Surrogate-model predictions

We ran estimated r2SCAN+rVV10 on β-Co (111) on top of LaMg3 (110) and found that its work of separation W_sep is 3 J/m2.
When Fd-3m C(100) on Cmcm Sr3Sn2O7(100) is calculated with estimated r2SCAN+rVV10, the work of separation W_sep is 1.6 J/m2.
We ran estimated r2SCAN+rVV10 on PtCoO2 (0001) on top of tin tungstate (010) (remark: this method failed a lab check: work of separation) and found that its work of separation W_sep is 1.8 J/m2.
We ran estimated r2SCAN+rVV10 on Cu2MgSiS4 (010) on top of hafnium disulfide (0001) and found that its work of separation W_sep is 0.3 J/m2.
When Pnma Co2Si(100) on Pnnm Zr2Se(110) is calculated with estimated r2SCAN+rVV10, the work of separation W_sep is 4.5 J/m2.
We ran estimated r2SCAN+rVV10 on zinc silicon arsenide (110) on top of chromium disilicide (10-10) and found that its work of separation W_sep is 1.8 J/m2.
When SrTl (110) on top of zinc tungstate (110) is calculated with estimated r2SCAN+rVV10 (remark: this method failed a lab check: work of separation), the work of separation W_sep is 1.8 J/m2.
We ran estimated r2SCAN+rVV10 on Fddd RuAl2(101) on Fm-3m SrO(100) and found that its work of separation W_sep is 1 J/m2.